Surrogate-model predictions for possibly hypothetical materials.

Crystal, Space group, System, Theory, Remark, Result
a-SiO2/a-HfO2 (oxide layer: 75% Mg + 25% Al), -, -, ML-r²SCAN, a learned potential made the glass; this method failed a lab check; the HfO2 is largely crystalline, threshold voltage shift -0.254 V
Sr6Ca3Si2Ge6Au4, C2/m, (11-2) facet, ML-r²SCAN, -, O adsorption energy (r2SCAN) -1.83 eV
Pd4Zn, R-3m, (11-20) surface, ML-RPBE, -, adsorption energy of CH3 calculated with the RPBE functional 0.90 eV
Na4Sn2Ge3P5, P21, (210) surface, ML-r2SCAN+rVV10, -, surface energy σ 0.64 J/m²
MgO(110) with a Pt(111) overlayer, -, -, ML-r2SCAN+rVV10, this method failed a lab check, work of interfacial separation per unit area 2.03 J/m²
a-Zr0.8Hf0.2O1.22N0.52/4H-SiC heterojunction, -, -, ML-r2SCAN with hybrid band edges, a learned potential made the glass; this method failed a lab check, conduction band offset (barrier for electrons) -0.28 eV
Ba2V2O7, P-1, V vacancy, ML-HSE06, further charges may be stable, donor level (1+/0) above E_v 2.04 eV
AgYBaTe3, Cmcm, -, ML-r2SCAN+rVV10, -, estimated VBM–CBM gap 1.01 eV
sodium antimonide (Na3Sb), Fm-3m, -, "ML-r2SCAN+rVV10, quasi-harmonic to first order", -, direction-averaged linear expansion coefficient α_L(300 K) computed with the r2SCAN functional 39.5 ppm/K
ScSbSe3, Cmc2_1, "neutral vacancy on the Se sublattice, Se-rich", ML-HSE06+D3, -, E_f 2.07 eV
Sc4C3, I-43d, Cl substitutional on C, ML-r2SCAN with HSE06 band edges, further charges may be stable, acceptor level (0/1-) above E_v 1.10 eV
SnTe(100)/LaBr3(11-20) heterostructure, -, -, ML-r2SCAN+rVV10 with HSE06 band edges, -, band offset VBM(SnTe) − VBM(LaBr3) 3.75 eV